Properties predicted by machine learning for known or invented materials.

Q: What does ML-r2SCAN give for Zr2Co3Si (P63/mmc)?
A: The estimated band gap is 0.0 eV.

Q: What does ML-r2SCAN+rVV10 give for In2GaAlP4 (P2221) (at 300 K)?
A: The isotopically pure lattice thermal conductivity is 32 W/(m K).

Task: estimate the ML-r2SCAN result for the (101) face of Ta13Mn2 (P42/mnm).
Answer: surface energy 2.8 J/m²

Task: estimate the ML-r2SCAN result for the H impurity in Ni at T = 850 K.
Answer: free energy of segregation to grain boundaries -0.3 eV

Task: estimate the ML model of the study of adsorption in HSE06 (starting from r2SCAN's structures) result for the (101) surface of Ta4Co3Au2 (I4/mmm).
Answer: adsorption energy of H by HSE06 -1.0 eV

Q: What does ML-r2SCAN with hybrid band edges give for GaN with an a-Lu0.7Al0.3O0.91N0.39 overlayer (remark: a learned potential made the glass; this method failed a lab check)?
A: The electron barrier is 1.2 eV.

Q: What does ML-HSE06+D3 give for Cs2AlGa3As2SeS3 (C2/c)?
A: The estimated band gap is 2.4 eV.

Q: What does ML-r2SCAN give for the (010) surface of Y2Mg2TiSnO10 (Cm) (from the bulk band edges)?
A: The ionization potential is 5.9 eV.

Task: estimate the ML-r2SCAN with HSE06 band edges result for TiZn2 on AlGaN2(000-1) (remark: this method failed a lab check).
Answer: electron barrier 1.7 eV

Q: What does ML-r2SCAN+rVV10 give for P-3m1 BaMg2P2(0001) on P4/nmm Bi2OS2(001), fit 2 (remark: this method failed a lab check)?
A: The work of separation is 0.6 J/m².

Q: What does ML-r2SCAN+rVV10 with HSE06 band edges give for P63/mmc Ta2AlC(0001) on P4/nmm SmSF(001) (remark: this method failed a lab check; 4f levels left out)?
A: The electron barrier is -0.3 eV.

Task: estimate the ML-r2SCAN result for Nb4MgSiC2 (P-6m2).
Answer: shear modulus 88 GPa

Task: estimate the ML-r2SCAN+rVV10 result for cubic Nb3Sn(111) on fcc Ag(111) (remark: this method failed a lab check).
Answer: work of separation 2.6 J/m²

Q: What does ML-r2SCAN with HSE06 band edges give for a nitrogen dopant on a selenium site in Zn3BeSe4 (I-42m) (remark: further charges may be stable)?
A: The transition level above valence band (0/-1) is 0.1 eV.

Q: What does ML-HSE06 give for LiIn2GaSb2Te2 (P-4m2)?
A: The estimated band gap is 1.0 eV.

Task: estimate the ML-r2SCAN+rVV10 result for the monolayer BiOCl/AuIn2(111) interface.
Answer: unrelaxed work of separation 0.3 J/m²